Compound & Symmetry & Theory & Plasma frequency [eV] \\
\hline
Ca$_{2}$RuPdSi$_{4}$ & Amm2 & ML-r2SCAN & 4.4 \\
La$_{3}$HfAl$_{6}$V$_{4}$Zn$_{2}$ & C2 & ML-r2SCAN & 1.5 \\
Y2Pd4IrAg3 & P-4m2 & ML-r2SCAN & 3.3 \\
LaPt$_{3}$Ga$_{4}$ & P4/mmm & ML-r2SCAN & 5.7 \\